orthorhombic ordered Ba0.5Ca1.5Ge (Pmc21, orthorhombic), 300 K
functional: ML-r2SCAN
lattice contribution to the thermal conductivity with 100 nm grains: 0.91 W/(m K)

hexagonal SnHf2 (P6/mmm, hexagonal)
functional: ML-r2SCAN
mean imaginary part of the interband dielectric function from 800 to 2500 nm: 34.4

orthorhombic ScNbIr2Ba2 (Pmn21, orthorhombic)
functional: ML-r2SCAN
phonon free energy F_ph(100 K): 12.6 meV atom⁻¹

rhombohedral Y3GaCo12Si7Ru4 (R-3m, rhombohedral)
functional: ML-r2SCAN
longitudinal acoustic velocity: 6.43 km s⁻¹